Learned estimates of DFT results (not calculations).

formula  method  remark  formation energy relative to the pure elements [eV atom⁻¹]
a-WFeB (atomic ratio W:Fe:B = 64:14:22)  ML-DFT (r2SCAN)  a learned potential made the glass  0.18
glassy GeCN:H (72 at.% Ge, 11 at.% C, 10 at.% N and 7 at.% H, 2.580 g/cc)  ML-r2SCAN+rVV10  a learned potential made the glass  0.27
glassy Ga35.93In2Sn1.2Zn0.8O60.08  ML-r2SCAN+rVV10  a learned potential made the glass  -1.98
glassy La24.2Sr19.8O56  ML-r2SCAN+rVV10  a learned potential made the glass  -3.32
glassy Zn27.8In9.6La8.2O54.4  ML-r2SCAN+rVV10  a learned potential made the glass  -2.02
glassy SiC:H (78 at.% Si, 14 at.% C and 8 at.% H, 2.347 g/cc)  ML-r2SCAN+rVV10  a learned potential made the glass  0.25
amorphous Ag43Te36S21  ML-r2SCAN+rVV10  a learned potential made the glass  0.01
amorphous Zr60Hf36Ge4 oxide  ML-r2SCAN+rVV10  a learned potential made the glass  -3.62
amorphous Si73B14Ge13 oxide  ML-r2SCAN+rVV10  a learned potential made the glass  -2.75
amorphous Ge29Sb13Se41Te17  ML-r2SCAN+rVV10  a learned potential made the glass  -0.10
amorphous Ta52Cu48 oxide  ML-r2SCAN+rVV10  a learned potential made the glass  -2.44
amorphous La64Co30Al6 oxide  ML-r2SCAN+rVV10  a learned potential made the glass  -3.19
amorphous Zn74Ge17Ag9 oxide  ML-r2SCAN+rVV10  a learned potential made the glass  -1.54
glassy SnC (atomic ratio Sn:C = 7:93, 2.168 g/cc)  ML-r2SCAN+rVV10  a learned potential made the glass  0.57
glassy Al24.7Ti9.4Si3.4O62.5  ML-r2SCAN+rVV10  a learned potential made the glass  -3.21
glassy Si–B–Zr–O–N (17.5 at.% Si, 10.4 at.% B, 7.9 at.% Zr, 60.4 at.% O and 3.9 at.% N)  ML-r2SCAN+rVV10  a learned potential made the glass  -2.85
glassy HfInSbSe (atomic ratio Hf:In:Sb:Se = 23:20:27:30)  ML-r2SCAN+rVV10  a learned potential made the glass  -0.55
glassy Ti15.8Ta13.2Sc2.5O68.5  ML-r2SCAN+rVV10  a learned potential made the glass  -3.20
glassy GeSiAs (atomic ratio Ge:Si:As = 8:81:11)  ML-r2SCAN+rVV10  a learned potential made the glass  0.15
amorphous Zr65Ta13Sc12Hf10 oxide  ML-r2SCAN+rVV10  a learned potential made the glass  -3.61
amorphous Al65Y15La11Sc9 oxide  ML-r2SCAN+rVV10  a learned potential made the glass  -3.45
a-BaAl (atomic ratio Ba:Al = 71:29)  ML-DFT (r2SCAN)  a learned potential made the glass  -0.11
glassy Si18.4B10.3Hf4.3La2.5O64.5  ML-r2SCAN+rVV10  a learned potential made the glass  -2.99
glassy AsTeSe (atomic ratio As:Te:Se = 7:48:45)  ML-r2SCAN+rVV10  a learned potential made the glass  0.09